Machine-learning estimates, not calculations

## YOF, Hf atom at an interstitial site carrying total charge +4, rhombohedral
estimated r2SCAN results
migration energy: 2.13 eV

## quartz-type GeO2, +5 state of the interstitial Sb atom
surrogate r2SCAN results
migration enthalpy: 1.67 eV

## SnO2 (P42/mnm), vanadium migration by the interstitial mechanism, rutile, charge +1
estimated hybrid DFT (HSE06) results
migration barrier: 1.06 eV

## HfSiO4, Te atom at an interstitial site carrying total charge -2, zircon-type
estimated r2SCAN results
long-range migration barrier: 0.59 eV

## wurtzite ZnO, interstitial Pd atom carrying total charge +2
estimated r2SCAN results
migration barrier: 1.01 eV

## WS2, interstitial Cr atoms carrying total charge +3, bulk 2H
surrogate r2SCAN results
energy barrier for diffusion (excluding formation): 1.36 eV

## Al2O3 (C2/m), interstitial P diffusion, θ-phase, charge +3
estimated r2SCAN results
migration energy: 1.84 eV

## bixbyite Sc2O3, S interstitial with charge -2
ML-predicted r2SCAN results
migration barrier: 1.9 eV

## ZnTe, Cr interstitial with charge +2, zinc-blende
ML-estimated r2SCAN results
migration barrier: 0.67 eV

## La2O3 (P-3m1), Br interstitial [-1], hexagonal
ML-r2SCAN results
migration enthalpy: 0.92 eV

## WSe2, interstitial As in charge state -1, bulk 2H
surrogate HSE06 results
diffusion barrier: 1 eV

## BAs (F-43m), vanadium migration by the interstitial mechanism, zinc-blende, charge 0
ML-r2SCAN results
migration barrier: 2.51 eV

## Y2O3 (Ia-3), vacancy-assisted Cd on Y sites (with V_Y) [-4], bixbyite
ML-estimated r2SCAN results
activation energy for migration: 2.22 eV

## rock-salt MgO, Cl_i in charge state +1
ML-r2SCAN results
rate-limiting migration barrier: 1.62 eV

## Si, W on interstitial sites carrying total charge +1, diamond-cubic
ML-predicted r2SCAN results
diffusion barrier: 1.76 eV

## wurtzite AlN, interstitial Y atoms carrying total charge +3
ML-HSE06 results
long-range migration barrier: 1.73 eV

## 4H-SiC, +2 state of mobile interstitial Co
estimated HSE06 results
migration barrier: 2.47 eV

## CdTe (F-43m), vacancy-assisted C on Te sites (with V_Te) in the -2 charge state, zinc-blende
ML-estimated r2SCAN results
energy barrier for diffusion (excluding formation): 1.91 eV

## Si3N4, interstitial Sc atom, q = +1, β-phase
ML-predicted HSE06 results
migration barrier: 0.37 eV

## ZrO2 (P42/nmc), zinc migration by the vacancy mechanism, tetragonal, on Zr's site, paired with a vacancy of Zr, charge -6
ML-r2SCAN results
activation energy for migration: 2.55 eV

## LiTaO3 (R3c), Se_O–V_O pair in the +2 charge state, rhombohedral
ML-estimated HSE06 results
diffusion barrier: 2.49 eV

## HfO2 (P21/c), interstitially diffusing Co, q = +3, monoclinic
ML-r2SCAN results
migration barrier: 3.64 eV

## ZrN (Fm-3m), vacancy-mediated Pt_Zr (V_Zr partner), rock-salt
ML-predicted r2SCAN results
rate-limiting migration barrier: 3.56 eV

## TaC (Fm-3m), F(i), rock-salt
ML-predicted r2SCAN results
rate-limiting migration barrier: 1.35 eV